# Estimates from a network trained on simulations (not first-principles results)

Hf6TaSn9 [P4mm] by ML-r2SCAN → shear modulus 57 GPa